A fitted model's guesses for materials that may not exist (not calculations):

When VBi in contact with SiO<sub>2</sub> is calculated with ML-r2SCAN (remark: a learned potential made the glass), the unrelaxed W<sub>ad</sub> is 0.04 J/m^2.
When Bi<sub>3</sub>Pt<sub>4</sub>Sb (space group I-42m, #121) is calculated with ML-r2SCAN+rVV10, the rigidity modulus is 24.0 GPa.
We ran ML-r2SCAN+rVV10 on bilayer CuTe2Se (remark: this method failed a lab check) and found that its work of adhesion is 0.440 J/m^2.
We ran ML-r2SCAN+rVV10 with HSE06 band edges on monolayer antimonene on AuAl2(111) (remark: this method failed a lab check) and found that its Φ<sub>Bn</sub> is 0.73 eV.
We ran ML-r2SCAN on Sr<sub>5</sub>As<sub>3</sub>O<sub>12</sub>Br (space group P6<sub>3</sub>/m, #176) and found that its static dielectric constant ε<sub>0</sub> is 10.2.
We ran ML-r2SCAN on Sc<sub>9</sub>Y<sub>3</sub>Li<sub>2</sub>Cs<sub>6</sub>S<sub>30</sub> (space group I23, #197) and found that its effective mass of a hole (m*<sub>h</sub>) is 3.23 m0.
When a Tl<sub>Se</sub> center in Tl<sub>3</sub>B<sub>3</sub>Se<sub>10</sub> (space group P-1, #2) (Δμ at the growth limit of lowest defect ΔH<sub>f</sub>) is calculated with ML-r2SCAN with HSE06 band edges (remark: further charges may be stable), the formation energy with the Fermi level at midgap is 1.51 eV.
When Bi<sub>3</sub>Sr<sub>7</sub>KTe<sub>3</sub> (space group R3, #146) is calculated with ML-r2SCAN+rVV10, the estimated bandgap is 1.57 eV.
When the (111) surface plane of SnTiPbO<sub>6</sub> (space group Pca2<sub>1</sub>, #29) is calculated with ML-r2SCAN, the ionization energy is 7.22 eV.
We ran ML-r2SCAN on CrV<sub>2</sub>Si (space group P4<sub>2</sub>/mmc, #131) and found that its rigidity modulus is 139 GPa.
We ran ML-r2SCAN on BiAs<sub>3</sub>O<sub>6</sub> (space group P-3, #147) and found that its static dielectric constant ε<sub>0</sub> is 11.6.
We ran ML-HSE06 on Mg3CrSe6 (space group R-3) and found that its estimated bandgap is 0.05 eV.
We ran ML-r2SCAN+U on Cs2K2OCl2 (space group I4/mmm) and found that its electron effective mass is 0.43 m0.
When the (10-14) surface plane of LuKSe<sub>2</sub> (space group R-3m, #166) (from the bulk band edges) is calculated with ML-r2SCAN+rVV10, the ionization energy is 4.87 eV.
We ran ML-r2SCAN on the (110) surface of Sc2Sn6P (space group F-43m) and found that its vacuum work function is 4.19 eV.
We ran ML-r2SCAN+rVV10 on the Y(0001)/Ta<sub>2</sub>Si(101) interface (remark: this method failed a lab check) and found that its interfacial work of separation is 3.33 J/m^2.
When CaB<sub>12</sub> (space group Fm-3m, #225) is calculated with ML-r2SCAN, the K<sub>0</sub> is 202 GPa.
When CoBeCuO<sub>3</sub> (space group R3m, #160) is calculated with ML-r2SCAN+U, the effective mass of a hole (m*<sub>h</sub>) is 4.0 m0.
When a HfRh<sub>3</sub> contact to AlN(000-1) is calculated with ML-r2SCAN with HSE06 band edges (remark: this method failed a lab check), the Φ<sub>Bn</sub> is 2.54 eV.
We ran an ML model of a learned potential on amorphous Si17As9Se74 and found that its density is 3.58 g/cm³.
We ran ML-r2SCAN on the (01-15) surface plane of Al<sub>2</sub>ZnAg<sub>4</sub>La (space group R-3m, #166) and found that its E<sub>surf</sub> is 1.05 J/m^2.
We ran ML-r2SCAN+rVV10 on C<sub>2</sub>H<sub>16</sub>B<sub>9</sub>N (space group P2<sub>1</sub>, #4) (remark: without LO-TO splitting) and found that its highest-frequency Γ mode without LO–TO splitting is 3137 cm⁻¹.
We ran ML-r2SCAN+rVV10 on Fm-3m Co2FeAl(110) on I-42m Cu2HgGeS4(110) (remark: this method failed a lab check) and found that its interfacial work of separation is 2.06 J/m^2.
When a Li<sub>Mg</sub> center in MgAg<sub>2</sub>GeS<sub>4</sub> (space group I-4, #82) is calculated with ML-HSE06 (remark: further charges may be stable), the E(0/−1) - E<sub>VBM</sub> is 0.22 eV.
We ran ML-r2SCAN+rVV10 on the Hf(0001)/AlN(10−10) interface (remark: this method failed a lab check) and found that its interfacial work of separation is 3.08 J/m^2.
We ran ML-r2SCAN on iron-zirconium-boron-tellurium glass (68 at.% Fe, 7 at.% Zr, 19 at.% B and 6 at.% Te) (remark: a learned potential made the glass; the modulus is about 15% above a fully relaxed glass's) and found that its Young's modulus E is 137 GPa.
When Si<sub>22</sub>Ta<sub>7.7</sub>Mg<sub>3.7</sub>O<sub>66.7</sub> glass is calculated with ML-r2SCAN (remark: a learned potential made the glass), the formation energy is -2.92 eV per atom.
We ran ML-RPBE on the (110) surface plane of Mg<sub>4</sub>Pd<sub>3</sub>Fe (space group Im-3m, #229) and found that its H adsorption energy (RPBE) is -0.52 eV.
We ran ML-r2SCAN+rVV10 on a learned potential's paths on B<sub>i</sub> migration in BiBaBSe<sub>4</sub> (space group P2<sub>1</sub>/m, #11) (ion charge: 1, path: the easiest) and found that its E<sub>m</sub> is 0.62 eV.
When Co<sub>2</sub>AlMg<sub>31</sub>O<sub>35</sub> (space group P1, #1) is calculated with ML-r2SCAN, the ε<sub>∞</sub> (r2SCAN) is 3.26.
When VRb<sub>2</sub>Te<sub>3</sub> (space group P-1, #2) is calculated with ML-HSE06, the estimated bandgap is 1.60 eV.
When Rh(111) on InTaO4(−111) (wolframite structure) is calculated with ML-r2SCAN+rVV10 with HSE06 band edges, the Φ<sub>Bn</sub> is 2.34 eV.